Learned estimates of DFT results for known or invented materials

Formula	Method	Remark	Mean bond length [Å]
amorphous W75Ti16Si9 oxide	ML-r2SCAN+rVV10	a learned potential made the glass	1.836
non-crystalline Bi-Ge-La-O (cation ratio Bi:Ge:La = 56:29:15)	ML-r2SCAN+rVV10	a learned potential made the glass	2.223
amorphous Fe56Co26Zr18	ML-r2SCAN	a learned potential made the glass	2.686
non-crystalline Al₂₂.₉Lu₂₂O₃₀.₉N₂₄.₃	ML-r2SCAN+rVV10	a learned potential made the glass	2.081
non-crystalline Nb-Ti-Ta-Ga-O (cation ratio Nb:Ti:Ta:Ga = 76:8:9:7)	ML-r2SCAN+rVV10	a learned potential made the glass	1.950
amorphous Zn45Sn36Zr19 oxide	ML-r2SCAN+rVV10	a learned potential made the glass	2.056
non-crystalline Si₂₉Zn₈.₇O₅₃.₆N₈.₇	ML-r2SCAN+rVV10	a learned potential made the glass	1.724
non-crystalline Si-P-O (cation ratio Si:P = 68:32)	ML-r2SCAN+rVV10	a learned potential made the glass	1.598
non-crystalline Sr-H-Ti (40 at.% H and 12 at.% Ti, balance Sr, ρ = 1.921 g/cm³)	ML-r2SCAN+rVV10	a learned potential made the glass	2.781
amorphous Si61La22Hf17 oxide	ML-r2SCAN+rVV10	a learned potential made the glass	1.996
non-crystalline Al-Ge-O (cation ratio Al:Ge = 87:13)	ML-r2SCAN+rVV10	a learned potential made the glass	1.815
amorphous Pt85Zr9Si6 oxide	ML-r2SCAN+rVV10	a learned potential made the glass	2.044
non-crystalline S-Te-Ge (34 at.% Te and 11 at.% Ge, balance S)	ML-r2SCAN+rVV10	a learned potential made the glass	2.385
a-Ti-Sb-Hf-As (13 at.% Sb, 13 at.% Hf and 4 at.% As, balance Ti)	ML-r2SCAN+rVV10	a learned potential made the glass	2.900
a-Ca-Ta-B (13 at.% Ta and 11 at.% B, balance Ca)	ML-r2SCAN	a learned potential made the glass	3.532
non-crystalline Se-Ga-Sb (27 at.% Ga and 18 at.% Sb, balance Se)	ML-r2SCAN+rVV10	a learned potential made the glass	2.532
amorphous Si62H20N18 at 1.839 g/cm³	ML-r2SCAN+rVV10	a learned potential made the glass	2.153
non-crystalline (Zr₀.₅₉Ti₀.₄₁)O₂	ML-r2SCAN+rVV10	a learned potential made the glass	2.065
non-crystalline Zr-H (39 at.% H, balance Zr, ρ = 2.236 g/cm³)	ML-r2SCAN+rVV10	a learned potential made the glass	2.516
non-crystalline In-Sn-Al-Zn-O (cation ratio In:Sn:Al:Zn = 39:23:22:16)	ML-r2SCAN+rVV10	a learned potential made the glass	2.046
non-crystalline Si-Y-Hf-O (cation ratio Si:Y:Hf = 43:35:22)	ML-r2SCAN+rVV10	a learned potential made the glass	2.043
non-crystalline (Y₀.₅₆Sc₀.₂₄La₀.₂)₂O₃	ML-r2SCAN+rVV10	a learned potential made the glass	2.283
non-crystalline Sb-Se-S (35 at.% Se and 17 at.% S, balance Sb)	ML-r2SCAN+rVV10	a learned potential made the glass	2.649
amorphous Si30Ga28S22In20 oxide	ML-r2SCAN+rVV10	a learned potential made the glass	1.814
non-crystalline Hf-Ba-La-O (cation ratio Hf:Ba:La = 54:41:5)	ML-r2SCAN+rVV10	a learned potential made the glass	2.407
non-crystalline Zn-Sn-W-O (cation ratio Zn:Sn:W = 61:28:11)	ML-r2SCAN+rVV10	a learned potential made the glass	2.004
amorphous Zn79As21 oxide	ML-r2SCAN+rVV10	a learned potential made the glass	1.942
amorphous Ti21Te79	ML-r2SCAN+rVV10	a learned potential made the glass	2.712
non-crystalline Ge₂₂.₁Si₁₆O₃₂.₈N₂₉.₁	ML-r2SCAN+rVV10	a learned potential made the glass	1.806
a-Fe-P-Zr (33 at.% P and 9 at.% Zr, balance Fe)	ML-r2SCAN	a learned potential made the glass	2.589
non-crystalline Co-B-W-Ge (37 at.% B, 14 at.% W and 10 at.% Ge, balance Co)	ML-r2SCAN	a learned potential made the glass	2.374
non-crystalline Se-Te-Ge (41 at.% Te and 16 at.% Ge, balance Se)	ML-r2SCAN+rVV10	a learned potential made the glass	2.539